Formula	Space group	Case	Theory	Remark	Result
Pt5RhSe12	C2/m	(001) surface	ML-RPBE	-	RPBE E_ad(NH) 1.48 eV
In3AlP4	P-43m	Si on P's site	an ML model of the study of a defect (r2SCAN, against HSE06's band edges)	further charges may be stable	defect formation energy for a midgap Fermi level, minimized over the allowed atomic chemical potentials 1.01 eV
MoP (10-10)/SrO (100) Schottky contact	-	-	ML-r2SCAN+rVV10 with HSE06 band edges	this method failed a lab check	φ_Bn 3.88 eV
SrCa2Ag	Pm	-	ML-r²SCAN	-	shear modulus 9.0 GPa
Li (110) on AgSbF6 (100)	-	-	ML-r2SCAN+rVV10	this method failed a lab check	work per unit area to separate the interface into two free surfaces 4.39 J/m2
trigonal Ba3Al3SbSi2O14	P321	-	ML-r²SCAN	-	average linear thermal expansion coefficient at room temperature 6.0 ppm/K
rhombohedral ordered Mo2Se2.5S2.5	R-3c	P_S center	an ML model of the study of a defect (r2SCAN+rVV10, against HSE06's band edges)	further charges may be stable	defect formation energy for a midgap Fermi level, minimized over the allowed atomic chemical potentials 0.90 eV
orthorhombic Bi2NiTeO8	Cmmm	-	ML-r2SCAN+U	without LO-TO splitting	top zone-centre optical mode 669 cm-1
monoclinic CrVGeO5	C2/c	-	ML-r²SCAN	-	predicted band gap E_g 0.66 eV
AlN (0001) covered by La3In	-	-	ML-r2SCAN with HSE06 band edges	this method failed a lab check	φ_Bn 2.36 eV
SrCa15Ge16O48	Cm	(11-1) surface	ML-r²SCAN	-	surface energy γ 1.31 J/m2
GaSb (001) covered by PtCoO2	-	-	ML-r²SCAN	-	interface energy -2.17 J/m2
amorphous Ta–Ba–O (21.8 at.% Ta, 11.8 at.% Ba and 66.4 at.% O)	-	-	ML-r²SCAN	a learned potential made the glass	total dielectric constant (electronic + ionic) 15.0
Si (111) covered by Lu, with segregated P	-	-	ML-r2SCAN with HSE06 band edges	this method failed a lab check	φ_Bn 0.25 eV
Cd2SeTe (001) covered by ScGa	-	-	ML-r2SCAN with HSE06 band edges	this method failed a lab check	φ_Bn -0.15 eV
Ti4Ir2Zn3	C2/m	-	ML-r²SCAN	-	shear modulus 62 GPa
amorphous FeBN (atomic ratio Fe:B:N = 50:41:9)	-	-	ML-r²SCAN	a learned potential made the glass	dens. 6.47 g/cm³
YCuSb2	P4/nmm	Cu and Sb on each other's sites, charge: 0	ML-r²SCAN	-	formation energy of a pair of neighbouring anti-site defects 2.81 eV
orthorhombic RaSr3O4	Cmmm	La_Ra center	ML-HSE	further charges may be stable	(+1/0) defect level above the top of the valence band 4.02 eV
orthorhombic CaMg2TiO5	Immm	-	ML-r²SCAN	-	high-frequency dielectric constant ε_∞ 4.12
amorphous Al–Lu–O–N (31.7 at.% Al, 10.6 at.% Lu, 46.2 at.% O and 11.5 at.% N)	-	-	ML-r²SCAN	a learned potential made the glass	total dielectric constant (electronic + ionic) 10.8
rhombohedral InSb3Se6	R3m	-	ML-r2SCAN+rVV10	-	shear modulus 17.6 GPa
amorphous In–Si–Sc–O (28.8 at.% In, 5.1 at.% Si, 5.1 at.% Sc and 61 at.% O)	-	-	ML-r²SCAN	a learned potential made the glass	total dielectric constant (electronic + ionic) 14.9
triclinic La4Mg4Ti2Co3Cu	P-1	-	ML-r²SCAN	-	formation energy -0.05 eV atom⁻¹